- film of cubic CsAu(110) on orthorhombic Al4CO4(110): ML-r2SCAN+rVV10 (remark: this method failed a lab check) work of separation per unit area 0.81 J m⁻²
- film of chalcopyrite CaGeN2(001) on tetragonal Ba3SiO5(112): ML-r2SCAN+rVV10 (remark: this method failed a lab check) work of separation per unit area 1.39 J m⁻²
- film of orthorhombic RuP2(101) on zinc-blende BeTe(110): ML-r2SCAN+rVV10 (remark: this method failed a lab check) work of separation per unit area 1.04 J m⁻²
- film of rock-salt NaH(100) on tetragonal AlInP2(100) [zincblende (110)]: ML-r2SCAN+rVV10 (remark: this method failed a lab check) work of separation per unit area 0.72 J m⁻²
- R-3m Ge4As2Te7(0001) on P312 SrGeTeO6(11-20), fit 2: ML-r2SCAN+rVV10 (remark: this method failed a lab check) work of separation per unit area 0.45 J m⁻²
- film of hexagonal TaB2(0001) on cubic HfRu(100): ML-r2SCAN+rVV10 (remark: this method failed a lab check) work of separation per unit area 5.52 J m⁻²
- I41/amd Sn(101) on P-3m1 SnS2(0001): ML-r2SCAN+rVV10 (remark: this method failed a lab check) work of separation per unit area 0.43 J m⁻²
- film of rhombohedral Sb(0001) on rhombohedral IrF3(0001), lattice match 2: ML-r2SCAN+rVV10 (remark: this method failed a lab check) work of separation per unit area 1.87 J m⁻²
- film of tetragonal Sr2ZnN2(001) on tetragonal CuGaS2(101): ML-r2SCAN+rVV10 (remark: this method failed a lab check) work of separation per unit area 0.98 J m⁻²
- Cmcm LaRh(010) on Pm-3m ZrRh3(111): ML-r2SCAN+rVV10 (remark: this method failed a lab check) work of separation per unit area 2.90 J m⁻²
- film of antifluorite K2Te(110) on cubic GaN(110): ML-r2SCAN+rVV10 (remark: this method failed a lab check) work of separation per unit area 0.69 J m⁻²
- Pnma LaYO3(100) on C2/c Lu2SiO5(10-1): ML-r2SCAN+rVV10 (remark: this method failed a lab check) work of separation per unit area 1.77 J m⁻²
- F-43m BN(111)B on R-3m B(10-11): ML-r2SCAN+rVV10 (remark: this method failed a lab check) work of separation per unit area 4.44 J m⁻²
- film of cubic LuMg(110) on orthorhombic SrBi2Ta2O9(100): ML-r2SCAN+rVV10 (remark: this method failed a lab check) work of separation per unit area 4.52 J m⁻²
- Cmcm TiSi2(010) on P63/mmc MnAs(10-10): ML-r2SCAN+rVV10 (remark: this method failed a lab check) work of separation per unit area 2.07 J m⁻²
- Fm-3m Pt(111) on P21 HfZrO4(10-2) [ferroelectric hafnia (210)]: ML-r2SCAN+rVV10 (remark: this method failed a lab check) work of separation per unit area 1.53 J m⁻²
- film of monoclinic Sb2AsS2(20-1) on monoclinic Nb2O5(111): ML-r2SCAN+rVV10 (remark: this method failed a lab check) work of separation per unit area 0.44 J m⁻²
- film of perovskite Ti3AlC(100) on δ-Ni2Si(100): ML-r2SCAN+rVV10 (remark: this method failed a lab check) work of separation per unit area 4.37 J m⁻²
- film of monoclinic MoO2(010) on C15 YPt2(100): ML-r2SCAN+rVV10 (remark: this method failed a lab check) work of separation per unit area 2.55 J m⁻²
- P6/mmm HfB2(10-11) on P21/c Pb2O3(10-1), fit 2: ML-r2SCAN+rVV10 (remark: this method failed a lab check) work of separation per unit area 3.64 J m⁻²
- film of bcc Cs(110) on orthorhombic Sr3P4(100), lattice match 3: ML-r2SCAN+rVV10 (remark: this method failed a lab check) work of separation per unit area 0.59 J m⁻²
- film of orthorhombic SiSe2(010) on monoclinic ScNbO4(110): ML-r2SCAN+rVV10 (remark: this method failed a lab check) work of separation per unit area 0.27 J m⁻²
- P42/mnm IrO2(110) on P6/mmm ZrB2(10-11), fit 2: ML-r2SCAN+rVV10 (remark: this method failed a lab check) work of separation per unit area 3.90 J m⁻²
- film of cubic Ar(100) on cubic AgCl(100): ML-r2SCAN+rVV10 (remark: this method failed a lab check) work of separation per unit area 0.17 J m⁻²